Predictions of a model fitted to DFT for real and hypothetical materials (not simulated directly).

ML-DFT (r2SCAN) predicts that MnVRh4S6F6 (Amm2) has a resistivity scaling figure of merit ρλ for the best axis of 34.2 ×10⁻¹⁶ Ω m².
ML-DFT (r2SCAN) gives stage-1 C6Eu a density of states at the Fermi energy of 0.232 per eV per atom.